Properties predicted by machine learning for real and hypothetical materials (not first-principles results).

With ML-r2SCAN+rVV10, we obtain for Sc2SbTe3 (space group C2/m) a formation energy from the elements of -1.09 eV/atom.